Crystal	Symmetry	Case	Functional	Remark	Result
La24Mg15Al5Sn4	Cmmm, no. 65	-	ML-r²SCAN	-	bulk modulus 40.1 GPa
TlVPS5	C2/m, no. 12	-	ML-r²SCAN	-	estimated band gap 0.59 eV
C7H7NO4S	P21/c	N vacancy	ML-r2SCAN+rVV10 with HSE06 band edges	further charges may be stable	transition level above valence band (+1/0) 0.85 eV
Y3In11	Immm, no. 71	(101) surface	ML-r²SCAN	-	surface energy 0.62 J/m²
C2/m CuAl(11-2) on P4/nmm SnO(001)	-	-	ML-r2SCAN+rVV10 with HSE06 band edges	this method failed a lab check	electron barrier -0.21 eV
Sr2ThNb2WO12	P2/c	-	ML-r2SCANh	-	electronic permittivity 3.92
AgGeWO6	Pc, no. 7	-	ML-r2SCAN and HSE06	-	static permittivity 27.1
Ba4Ca3MgZn4O12	R-3m, no. 166	T/K = 300	ML-r²SCAN	-	isotopically pure lattice thermal conductivity 2.53 W/(m K)
amorphous Fe48Zr33Zn19 oxide	-	-	ML-r²SCAN	a learned potential made the glass	static dielectric constant 18.5
Ca4TiO5	C2/m	-	ML-HSE	-	estimated band gap 1.49 eV
ZrZnAl2	P4/nmm, no. 129	neutral vacant aluminum site (Vac_Al), Al-rich conditions	ML-r²SCAN	-	defect formation energy 2.05 eV
gallium nitride/a-Dy2Zr2O7 interface	-	-	ML-r2SCAN with hybrid band edges	a learned potential made the glass; this method failed a lab check; 4f levels left out	electron barrier 1.46 eV
ScPd4Al3	R-3m	-	ML-r²SCAN	-	energy of formation -0.91 eV per atom
film of La5Si3 on SiGe (100)	-	-	ML-r2SCAN with HSE06 band edges	this method failed a lab check	electron barrier 0.41 eV
NaCu2InCl8	P-1	-	ML-HSE	-	estimated band gap 2.79 eV
AgYTe2	Pmmm	at 300 K	ML-r2SCAN+rVV10	-	isotopically pure lattice thermal conductivity 1.14 W/(m K)
Na4Co4SiGe3Ir4	F-43m, no. 216	-	ML-HSE	-	estimated band gap 0.00 eV
WS2	P6_3/mmc, no. 194	chlorine substituting for sulfur (Cl_S)	an ML model of the study of a defect (r2SCAN+rVV10, against HSE06's band edges)	further charges may be stable	defect's formation energy in mid-gap, under the growth that favours it 1.29 eV
amorphous Ta–Cu–Al–Si (65 at.% Ta, 19 at.% Cu, 6 at.% Al and 10 at.% Si)	-	-	ML-r²SCAN	a learned potential made the glass	formation energy -0.01 eV/atom
amorphous Ge–As–Se (9 at.% Ge, 17 at.% As and 74 at.% Se)	-	-	ML-r²SCAN	a learned potential made the glass	static dielectric constant 9.1
KBiO(SO4)	I-4	-	ML-r²SCAN	-	bulk modulus 37.6 GPa
Ti8Mn8CoSi7	Pmmn, no. 59	Ti–Mn antisite pair, charge: 0	ML-r²SCAN	-	energy to exchange two nearby atoms 0.31 eV
amorphous tungsten hafnium gallium oxide (Hf/(W+Hf+Ga) = 0.29, Ga/(W+Hf+Ga) = 0.27)	-	-	ML-r2SCAN+rVV10	a learned potential made the glass	Young's modulus 58 GPa
YSi on O-terminated diamond(110)	-	-	ML-r2SCAN with HSE06 band edges	this method failed a lab check	electron barrier 2.62 eV
NaMnW2O8	C2/c, no. 15	-	ML-HSE	-	estimated band gap 2.95 eV
SrMo3O10	P2_1/c, no. 14	fluorine substituting for oxygen (F_O), in the growth regime where the defect forms most readily	ML-r2SCAN with HSE06 band edges	further charges may be stable	formation energy with Fermi level in mid gap -0.44 eV
Lu3Au on a-HfSiO4	-	-	ML-r²SCAN	a learned potential made the glass; this method failed a lab check	effective work function 3.71 eV
gallium nitride/a-Ca0.6Ta0.4O1.54Pr0.17 interface	-	-	ML-r2SCAN with hybrid band edges	a learned potential made the glass; this method failed a lab check; 4f levels left out	electron barrier 1.65 eV
tantalum (110) bonded to hafnium monosilicide (210) (FeB structure)	-	-	ML-r2SCAN+rVV10	this method failed a lab check	work of separation 3.92 J/m²
B3Te4	P6_3/m, no. 176	(0001) surface	ML-RPBE	-	adsorption energy of H by RPBE 0.17 eV
LiZnInAsP	Pmm2, no. 25	(010) surface	ML-r²SCAN	-	ionization potential 4.59 eV
monolayer bismuth oxyiodide/magnesium (0001) interface	-	-	ML-r2SCAN+rVV10	-	unrelaxed work of separation 0.25 J/m²